A fitted model's guesses for known or invented materials (not calculations):

[ML-DFT (r2SCAN)] AlNbO4 (C2/c): binding energy E_pol of a hole polaron = 319 meV